## a-Si₀.₅₇B₀.₃₂Al₀.₁₁O₁.₇₈₅
ML-DFT-r2SCAN results
remark: a learned potential made the glass
static dielectric constant: 3.88

## a-Ga₃₄Ge₂₈S₃₈
ML-DFT-r2SCAN results
remark: a learned potential made the glass
static dielectric constant: 15.7

## a-Zr₀.₈Ti₀.₁₇La₀.₀₃O₁.₉₈₅
ML-DFT-r2SCAN results
remark: a learned potential made the glass
static dielectric constant: 24.7

## amorphous Ti52Bi38Zr10 oxide
ML-DFT-r2SCAN results
remark: a learned potential made the glass
static dielectric constant: 30.1

## a-Sr₀.₄₇B₀.₂₇Si₀.₂₆O₁.₃₉₅
ML-DFT-r2SCAN results
remark: a learned potential made the glass
static dielectric constant: 8.9

## amorphous Si76B18Cu6 oxynitride with 43% N
ML-DFT-r2SCAN results
remark: a learned potential made the glass
static dielectric constant: 5.68

## a-B₂₆Cu₁₇H₃₆N₂₁ (2.721 g/cc)
ML-DFT-r2SCAN results
remark: a learned potential made the glass
static dielectric constant: 10.3

## a-Nb₀.₅₁La₀.₄₉O₂.₀₁
ML-DFT-r2SCAN results
remark: a learned potential made the glass
static dielectric constant: 22.8

## a-In₀.₈Zn₀.₁₆Ge₀.₀₄O₁.₄₄
ML-DFT-r2SCAN results
remark: a learned potential made the glass
static dielectric constant: 15.5

## a-Hf₀.₇₉Si₀.₂₁OxNy (N/(N+O) = 0.41)
ML-DFT-r2SCAN results
remark: a learned potential made the glass
static dielectric constant: 19.6

## amorphous Ta71Y15Ti14 oxynitride with 25% N
ML-DFT-r2SCAN results
remark: a learned potential made the glass
static dielectric constant: 23.6

## Ga₁₉Hf₅₅Si₂₆ metallic glass
ML-DFT-r2SCAN results
remark: a learned potential made the glass
static dielectric constant: 17.2

## a-Si–C–N–H (23 at.% Si, 20 at.% C, 14 at.% N and 43 at.% H, 2.510 g/cc)
ML-DFT-r2SCAN results
remark: a learned potential made the glass
static dielectric constant: 7.07

## a-Mg₀.₄₂Ti₀.₃₁Si₀.₂₇O₁.₅₈
ML-DFT-r2SCAN results
remark: a learned potential made the glass
static dielectric constant: 12.0

## a-Si₀.₆₈Al₀.₃₂OxNy (N/(N+O) = 0.38)
ML-DFT-r2SCAN results
remark: a learned potential made the glass
static dielectric constant: 6.97

## amorphous In38Zn33Mg29 oxide
ML-DFT-r2SCAN results
remark: a learned potential made the glass
static dielectric constant: 13.2